Within ML-r2SCAN, Yb2Fe2SiGeO10 [P-1, #2] is found to have a vibrational contribution to the free energy at 200 K of 62.9 meV per atom. BaFeSe3 [P6_3/mmc, #194] was studied in ML-r2SCAN+U, where its min(E_non-FM) − EFM equals -42 meV per magnetic atom.